README: all listed values are machine-learned estimates of what the stated method would give and should not be cited as calculations or measurements. Some random noise has been added.

Based on estimated HSE06 hybrid DFT, the pair stabilization energy (energy saved by combining two neutral defects into a neutral complex) for a pair of adjacent defects in single-layer MoSe2 comprising a single hydrogen adatom and silicon substituting for Se is estimated at 2.81 eV.
As for interstitial H next to interstitial W in zinc-blende AlAs (F-43m), the Eb (positive = bound) for neutral pair from neutral constituents with estimated HSE06 hybrid DFT comes out at 1.80 eV.
Q: What is the estimated HSE06 hybrid DFT neutral-state binding energy for single-layer MoS2 containing the nickel-on-Mo substitution and one tellurium atom in place of a host S atom as nearest neighbours? A: about 0.67 eV.
For a vacancy of O next to interstitial Fe in wurtzite BeO (P63mc), we find the estimated HSE06 hybrid DFT binding energy Eb (positive means attraction) for neutral pair from neutral constituents to be about 3.18 eV.
For Au on Si's site next to interstitial Cl in 3C-SiC (F-43m), we find the estimated HSE06 hybrid DFT binding energy of the complex (positive if bound) for neutral defects to be about 2.0 eV.
Estimated HSE06 hybrid DFT binding energy Eb for neutral pair from neutral constituents (isolated defects minus complex) for the ruthenium–iron complex (Ruᵢ–Feᵢ) in zinc-blende ZnS: 1.4 eV.
At the estimated HSE06 hybrid DFT level, the pair binding energy for one tellurium atom in place of a host S atom and a single gold adatom on neighbouring sites in single-layer WS2 (remark: all defects neutral) is 0.5 eV.
